# Properties predicted by machine learning for materials that may not exist (not simulated directly)

When Sr5ZrTi4O15 (space group Cmm2, no. 35) is calculated with ML-r²SCAN, the highest polar longitudinal frequency is 821 cm-1.
When CaTa2O3(PO4)2 (space group C2/c, no. 15) is calculated with ML-r²SCAN, the highest polar longitudinal frequency is 1218 cm-1.
When AgInSiS4 (space group I-4, no. 82) is calculated with ML-r2SCAN and r2SCAN+rVV10, the highest polar longitudinal frequency is 545 cm-1.
We ran ML-r²SCAN on LiAlP2S6 (space group Fdd2, no. 43) and found that its highest polar longitudinal frequency is 618 cm-1.
When Fe2ZrWO8 (space group Cmmm, no. 65) is calculated with ML-r2SCAN+U and HSE06, the highest polar longitudinal frequency is 816 cm-1.
We ran ML-r2SCAN+U and HSE06 on ZrCuMoO6 (space group P1, no. 1) and found that its highest polar longitudinal frequency is 923 cm-1.
When fergusonite YbNbO4 is calculated with ML-r2SCAN and HSE06, the highest polar longitudinal frequency is 848 cm-1.
When Sr3Mn2SnO9 (space group P-3m1, no. 164) is calculated with ML-r2SCAN+U and HSE06, the highest polar longitudinal frequency is 793 cm-1.
When Tl4SiS4 (space group Cc, no. 9) is calculated with ML-r2SCAN+rVV10 and r2SCAN, the highest polar longitudinal frequency is 532 cm-1.
We ran ML-r2SCAN+rVV10 and r2SCAN on In3PSe2S (space group Pmn21) and found that its highest polar longitudinal frequency is 367 cm-1.
When BaRa3P8O24 (space group R3, no. 146) is calculated with ML-r²SCAN, the highest polar longitudinal frequency is 1316 cm-1.
When Na2La2Ti3O10 (space group I4/mmm) is calculated with ML-r²SCAN, the highest polar longitudinal frequency is 897 cm-1.
We ran ML-r²SCAN on RbAcPdO3 (space group C2/m, no. 12) and found that its highest polar longitudinal frequency is 673 cm-1.
We ran ML-r2SCAN+rVV10 and PBEsol+U on Sr3MnBi2S2I4 (space group Pca21) and found that its highest polar longitudinal frequency is 287 cm-1.
When ZnCu2WO6 (space group R3, no. 146) is calculated with ML-r2SCAN+U and HSE06, the highest polar longitudinal frequency is 827 cm-1.
When Gd3ONSe2 (space group C2/m) is calculated with ML-r²SCAN, the highest polar longitudinal frequency is 629 cm-1.